ML estimates (not first-principles results):

Sr₂GeS₄ (P31m, #157), Sb substitutional on Ge / ML-r²SCAN+rVV10 with HSE06 band edges (remark: further charges may be stable) / E(0/−) - E_VBM 2.02 eV
SrMg₂Al₂N₄ (P4/m, #83), Mg-on-Sr antisite defect / ML-r²SCAN with HSE06 band edges (remark: further charges may be stable) / E(0/−) - E_VBM 3.57 eV
CdZn₃Te₄ (P4̄3m, #215), Co substitutional on Zn / ML-HSE06 (remark: further charges may be stable) / E(0/−) - E_VBM 1.50 eV
Mg2AlAsN4 (P1), Al vacancy / ML-DD-RSH-CAM (remark: further charges may be stable) / E(0/−) - E_VBM 2.58 eV
ZnGeAs2 (I-42d), C on As's site / ML-HSE06 (remark: further charges may be stable) / E(0/−) - E_VBM 0.02 eV
TlBaPSe4 (P21/m), Ni on Tl's site / ML-HSE06 (remark: further charges may be stable) / E(0/−) - E_VBM 1.63 eV
baghdadite (Ca₃ZrSi₂O₉), F substitutional on O / ML-HSE06 (remark: further charges may be stable) / E(0/−) - E_VBM 6.03 eV
BaTm₂Te₄ (Pnma, #62), Ba-on-Te antisite defect / ML-r²SCAN with HSE06 band edges (remark: further charges may be stable; 4f levels left out) / E(0/−) - E_VBM 1.52 eV
SiO₂ (C2/c, #15), Al substitutional on Si / ML-HSE06 (remark: further charges may be stable) / E(0/−) - E_VBM 1.36 eV
Mg₆Zn₃P₄Se₆S₈ (Ccce, #68), Se vacancy / ML-DD-RSH-CAM (remark: further charges may be stable) / E(0/−) - E_VBM 2.85 eV
Y₂Hf₂O₅Se₂ (I4/mmm, #139), Mo substitutional on Hf / ML-DD-RSH-CAM (remark: further charges may be stable) / E(0/−) - E_VBM 1.96 eV
Rb₄CaF₆ (R3̄c, #167), Ca-on-F antisite defect / ML-HSE06 (remark: further charges may be stable) / E(0/−) - E_VBM 7.39 eV